Approximate values from a learned model for materials that may not exist

According to ML-r2SCAN, Re2P on β-Ga2O3(-201) has a specific interface energy γ_i of 1.7 J m-2.
According to ML-r2SCAN, the Nb2Se3/Si(100) interface, with segregated Ba has a specific interface energy γ_i of 0.7 J m-2.
At the ML-r2SCAN level, AgZn on ZnSe(110) shows a specific interface energy γ_i of 0.8 J m-2.
According to ML-r2SCAN, the Y3Si5/GaN(0001) interface has a specific interface energy γ_i of 0.4 J m-2.
At the ML-r2SCAN level, the Nb2AlC/AlGaN2(0001) interface shows a specific interface energy γ_i of -0.7 J m-2.
At the ML-r2SCAN level, the NbAl3/AlN(000-1) interface shows a specific interface energy γ_i of 1.9 J m-2.
At the ML-r2SCAN level, the CuAl/O-terminated diamond(111) interface shows a specific interface energy γ_i of -5.7 J m-2.
According to ML-r2SCAN, the V2Ga5/ZnO(000-1) interface has a specific interface energy γ_i of 0.6 J m-2.